However they are worded, all statements below give machine-learned estimates of the named method's results, not calculations or measurements. Some random noise has been added.

In this work, the work of separation (relaxed, with the impurity staying on whichever surface gives the lower energy) for Cu(111) deposited over B at 0.50 monolayer coverage on LiF(110) (remark: not checked against measurements) at the estimated r2SCAN level is 0.28 J m-2.
At the estimated r2SCAN level, the work of separation (relaxed, with the impurity staying on whichever surface gives the lower energy) for bixbyite-type In₂O₃(110) coated with Ta(110), with 12.4 B atoms per square nanometre at the boundary (remark: not checked against measurements) is 2.01 J m-2.
Estimated relaxed work of separation (impurity left on the energetically preferred surface) for a layer of Ag(001) on a substrate of β-gallia-type Ga₂O₃(100) with O impurities at 2.8e14 cm⁻² sandwiched between them (remark: this method failed a lab check: a work of adhesion's change between two substrates) (estimated r2SCAN+rVV10): 0.9 J m-2.
The estimated r2SCAN+rVV10 prediction for the relaxed work of separation (cost per unit area of detaching the film, with the impurity on the more favourable face) of a layer of Cu(001) on a substrate of corundum-type Al₂O₃(0001) with 10.2 atoms/nm² of Al sandwiched between them (remark: this method failed a lab check: a work of adhesion's change between two substrates) is about 1.3 J m-2.
Our estimated r2SCAN+rVV10 estimate of the relaxed adhesion energy (work per area to split the interface, minimized over which surface keeps the impurity) for Sn(100) on LiNbO₃(112̄0) with H impurities at 6.5e14 cm⁻² where the two meet (remark: this method failed a lab check: a work of adhesion's change between two substrates) is about 0.17 J m-2.
